Compound & Functional & Remark & Young's modulus E [GPa] \\
\hline
a-B$_{0.65}$Si$_{0.22}$La$_{0.13}$O$_{1.61}$ & ML-r2SCAN+rVV10 & a learned potential made the glass & 46.6 \\